Machine-learning estimates for possibly hypothetical materials (not first-principles results).

ML-r²SCAN run on Co8Pt2Al (C2/m) finished: reflectance at 550 nm = 63 %
ML-r²SCAN run on Sn2C2S (C2/c) finished: reflectance at 550 nm = 38 %
ML-r²SCAN run on La2RhPtP2 (P-6m2) finished: reflectance at 550 nm = 36 %
ML-r²SCAN+rVV10 run on Sc4SiS2 (Cmmm) finished: reflectance at 550 nm = 40 %
ML-r²SCAN run on CaY2Mg3Rh2Pt (Amm2) finished: reflectance at 550 nm = 58 %
ML-r²SCAN+rVV10 run on Sn2Bi (I4/mmm) finished: reflectance at 550 nm = 84 %
ML-r²SCAN run on CaMg2In8 (C2/m) finished: reflectance at 550 nm = 85 %
ML-r²SCAN run on Be2Zn3Ag3Ge (C2/m) finished: reflectance at 550 nm = 69 %
ML-r²SCAN run on Ba6Al3In (Pbam) finished: reflectance at 550 nm = 50 %
ML-r²SCAN run on YIn3 (P63/mmc) finished: reflectance at 550 nm = 71 %
ML-r²SCAN run on Ba2Tl6CaP (R-3m) finished: reflectance at 550 nm = 58 %
ML-r²SCAN run on CaYRuPd (F-43m) finished: reflectance at 550 nm = 54 %
ML-r²SCAN run on La6GeTe5 (C2/m) finished: reflectance at 550 nm = 25 %
ML-r²SCAN run on Co2MoIn (P4/mmm) finished: reflectance at 550 nm = 54 %
ML-r²SCAN run on BaMg4Cu2 (Cmmm) finished: reflectance at 550 nm = 73 %
ML-r²SCAN run on Sc3Mg3Pd2Zn (P-62m) finished: reflectance at 550 nm = 65 %
ML-r²SCAN+rVV10 run on RbNbTe3 (P63mc) finished: reflectance at 550 nm = 29 %
ML-r²SCAN run on LiHfFeRh (P4mm) finished: reflectance at 550 nm = 48 %
ML-r²SCAN run on TlThVTe5 (Pmma) finished: reflectance at 550 nm = 38 %
ML-r²SCAN run on CaPtMgAl5 (Imm2) finished: reflectance at 550 nm = 63 %
ML-r²SCAN run on SrInPdTe2 (I-4m2) finished: reflectance at 550 nm = 35 %
ML-r²SCAN run on ZrTi5Ru4 (P4/mmm) finished: reflectance at 550 nm = 59 %
ML-r²SCAN run on Sr6Y2Sn4Ir7 (P-1) finished: reflectance at 550 nm = 46 %
ML-r²SCAN run on ScCoRu2C (P4/mmm) finished: reflectance at 550 nm = 51 %